Rough figures, taken from calculations and perturbed at random.

Note on a Zr–Mg defect pair (Zr_Sc–Mg_Sc) in cubic scandium(III) oxide: transition level above valence band (+1/0) with approximate PBE0 is about 0.7 eV.
Note that the approximate PBE0 transition level above valence band (+3/0) for a N–F defect pair (N_O–F_O) in m-zirconium oxide is about 2.22 eV.
The value we adopt for the approximate r2SCAN meta-GGA transition level above valence band (+2/+1) of an O–Ge defect pair (O_i–Ge_Y) in bixbyite yttrium(III) oxide is 0.5 eV.
The approximate HSE06 hybrid DFT prediction for the transition level above valence band (-1/-5) of a Si–F defect pair (Si_Hf–F_O) in HfSiO4 (hafnium orthosilicate) (I41/amd, #141) (remark: F_O–Si_Hf(-5) can rearrange into a lower defect; some electrons of F_O–Si_Hf(-5) may be the host's own; F_O–Si_Hf(-5) may not be converged) is 6.76 eV.
The approximate r2SCAN meta-GGA result for the transition level above valence band (0/-1) of a Sc–Mg defect pair (Sc_Al–Mg_Al) in AlN (aluminum nitride) is 0.59 eV.
Evaluating the transition level above valence band (0/-1) for a vacancy on the C sublattice complexed with substitutional vanadium on the Si site in 4H-silicon carbide with approximate HSE06 hybrid DFT gives 2.0 eV.
Note that the approximate r2SCAN meta-GGA transition level above valence band (+2/0) for a P–F defect pair (P_Si–F_O) in zircon (ZrSiO4) is about 2.9 eV.
The approximate HSE06 hybrid DFT value of the transition level above valence band (0/-2) for an O–Y defect pair (O_i–Y_Al) in sapphire (aluminium oxide) (remark: Y_Al–O_i(-2) is lower with its parts further apart) is about 3.88 eV.
[approximate HSE06 hybrid DFT] The transition level above valence band (+1/0) for a W–La defect pair (W_Hf–La_Hf) in monoclinic hafnium dioxide (P21/c, #14) is about 2.8 eV.
If approximate HSE06 hybrid DFT is used for a H–Be defect pair (H_i–Be_C) in diamond (carbon), the resulting transition level above valence band (0/-1) is about 0.7 eV.
Here the transition level above valence band (0/-2) for a H–N defect pair (H_i–N_O) in HfSiO4 (hafnium orthosilicate) (I41/amd, #141) (remark: N_O–H_i(-2) is lower with its parts further apart) is given by approximate r2SCAN meta-GGA as about 5.05 eV.
Q: What is the approximate r2SCAN meta-GGA transition level above valence band (0/-1) for a Sn–N defect pair (Sn_Ge–N_Ge) in Ge (germanium)? A: 0.7 eV.
For N on O's site next to Ta on Sn's site in rutile SnO2 (P42/mnm), the transition level above valence band (+1/0) expected from approximate HSE06 hybrid DFT is 2.21 eV.
